ML-r2SCAN with HSE06's shift predicts that amorphous As37Ge32S31 (remark: a learned potential made the glass; this method failed a lab check) has an estimated Tauc gap of 1.0 eV. ML-DFT (r2SCAN) gives HfIr/a-HfO₂ (remark: a learned potential made the glass) a unrelaxed work of separation of 3.7 J/m².